Estimated by a model fitted to DFT

Compound & Functional & Remark & Work of interfacial separation [J/m2] \\
\hline
tetragonal FeNi(001)/orthorhombic Ni3B(010) junction & surrogate r²SCAN+rVV10 & - & 4.92 \\
cubic Ir(111)/orthorhombic BaZnF4(110) junction & surrogate r²SCAN+rVV10 & this method failed a lab check: work of separation & 0.64 \\